Predictions of a model fitted to DFT for known or invented materials:

Pd₂AuZn(102) surface (space group P4/mmm, No. 123) by ML-PBEsol -> work function 5.0 eV